Formula; Symmetry; System; Method; Median phonon mean free path for heat conduction [nm]
Sr15La2Sm3Rh5O30; R-3c, #167; at 300 kelvin; ML-r²SCAN; 23